Predictions of a model fitted to DFT for materials that may not exist (not simulated directly):

ML-r²SCAN gives Hf2Pd4WAu15 (Fmmm) an E_form of -0.20 eV atom⁻¹.
ML-r2SCAN+rVV10 gives the (110) face of Pu2PaRb3Te6 (#12) a surface energy γ of 0.46 J m-2.
ML-r2SCAN+rVV10 gives the (10-17) face of Zn2ScTeP3O10 (#160) an ionization energy of 6.04 eV.
an ML model of the study of a defect (r2SCAN, against HSE06's band edges) predicts that Al on Sn's site in MgSnO3 (R-3) (remark: further charges may be stable) has an E_f(defect) at E_F = (E_V + E_C)/2 for the most favorable chemical potentials of 1.37 eV.